Estimates, from a fitted model

ML-estimated volume per atom [Å³ per atom]
CsSm2Ag2.9Cu0.1Te5 | 32
CaAs2K4O8 (#2) | 16.1
Cr4Co2.7Cd0.3P6O24 | 10.9
SrRb4Ge3O9 | 18.3
Mn2B2C10Cl2O11 | 16.2
IrZnF6 | 12.7
PrFe0.18Ru0.82PO | 16.6